Machine-learning estimates, not calculations

O-site Se with an adjacent O vacancy carrying total charge +2 in Al2O3 in C2/m (θ-phase) was studied in estimated HSE06, where its migration barrier equals 2.65 eV.